| Compound | Theory | Remark | Result |
|---|---|---|---|
| non-crystalline Mg–Si–Ta–Ti–O (20.7 at.% Mg, 10.2 at.% Si, 7 at.% Ta, 1.2 at.% Ti and 60.9 at.% O) | ML-r2SCAN | a learned potential made the glass | predicted Eg including tail states 3.81 eV |
| non-crystalline GeAsSeS (atomic ratio Ge:As:Se:S = 26:13:44:17) | ML-r2SCAN+D3 | a learned potential made the glass | predicted E_gap (excl. tail states) 1.76 eV |
| amorphous Al61Gd22Si9Sr8 oxide | ML-r2SCAN | a learned potential made the glass | predicted Eg including tail states 4.21 eV |
| non-crystalline Al–Si–La–O (23.5 at.% Al, 7.7 at.% Si, 7.3 at.% La and 61.5 at.% O) | ML-HSE06 | a learned potential made the glass | predicted Eg including tail states 5.48 eV |
| non-crystalline Al–Si–O–N (25.7 at.% Al, 15.1 at.% Si, 40.3 at.% O and 19 at.% N) | ML-r2SCAN | a learned potential made the glass | predicted Eg including tail states 3.37 eV |
| amorphous Si89Ti7Al4 oxide | ML-HSE06 | a learned potential made the glass | predicted Eg including tail states 5.24 eV |
| non-crystalline GeAsS (atomic ratio Ge:As:S = 18:8:74) | ML-HSE06 | a learned potential made the glass | predicted E_gap (excl. tail states) 3.12 eV |
| non-crystalline Sc–Si–Y–O (14.6 at.% Sc, 13.4 at.% Si, 9.3 at.% Y and 62.7 at.% O) | ML-r2SCAN | a learned potential made the glass | predicted Eg including tail states 4.37 eV |
| non-crystalline Al–Sc–Ta–O (21.6 at.% Al, 11 at.% Sc, 5.3 at.% Ta and 62.1 at.% O) | ML-r2SCAN | a learned potential made the glass | predicted Eg including tail states 4.02 eV |
| non-crystalline Si–Mg–O–N (27.5 at.% Si, 10.7 at.% Mg, 54.4 at.% O and 7.4 at.% N) | ML-r2SCAN | a learned potential made the glass | predicted Eg including tail states 3.77 eV |
| non-crystalline Si–Al–Ta–O (24.7 at.% Si, 7.9 at.% Al, 1.7 at.% Ta and 65.6 at.% O) | ML-HSE06 | a learned potential made the glass | predicted Eg including tail states 5.58 eV |
| non-crystalline GeSiSbS (atomic ratio Ge:Si:Sb:S = 49:12:14:25) | ML-r2SCAN+D3 | a learned potential made the glass | predicted E_gap (excl. tail states) 1.29 eV |
| amorphous Ge35Sc20S45 | ML-HSE06 | a learned potential made the glass | predicted E_gap (excl. tail states) 2.33 eV |
| non-crystalline GaGeSbS (atomic ratio Ga:Ge:Sb:S = 42:7:17:34) | ML-HSE06 | a learned potential made the glass | predicted E_gap (excl. tail states) 1.92 eV |
| amorphous Si56Sc44 oxide | ML-r2SCAN | a learned potential made the glass | predicted Eg including tail states 4.30 eV |
| non-crystalline SiSeS (atomic ratio Si:Se:S = 11:22:67) | ML-r2SCAN+D3 | a learned potential made the glass | predicted E_gap (excl. tail states) 2.28 eV |
| non-crystalline Si–Ta–O–N (22.9 at.% Si, 12.3 at.% Ta, 41.5 at.% O and 23.3 at.% N) | ML-r2SCAN | a learned potential made the glass | predicted Eg including tail states 2.39 eV |
| amorphous Y65Sc26La9 oxide | ML-r2SCAN | a learned potential made the glass | predicted Eg including tail states 3.94 eV |
| amorphous Mg54As36Sr10 oxynitride with 6% N | ML-r2SCAN | a learned potential made the glass | predicted Eg including tail states 3.30 eV |
| amorphous Ge82Y14Ti4 oxynitride with 35% N | ML-HSE06 | a learned potential made the glass | predicted Eg including tail states 3.51 eV |
| non-crystalline Al–Si–Ta–O (29.2 at.% Al, 7.2 at.% Si, 1.5 at.% Ta and 62 at.% O) | ML-r2SCAN | a learned potential made the glass | predicted Eg including tail states 4.23 eV |
| non-crystalline GaTeS (atomic ratio Ga:Te:S = 16:78:6) | ML-HSE06 | a learned potential made the glass | predicted E_gap (excl. tail states) 1.24 eV |
| non-crystalline SiTeSeS (atomic ratio Si:Te:Se:S = 9:74:10:7) | ML-HSE06 | a learned potential made the glass | predicted E_gap (excl. tail states) 1.38 eV |
| amorphous La47Al45Si4Sc4 oxide | ML-HSE06 | a learned potential made the glass | predicted Eg including tail states 5.19 eV |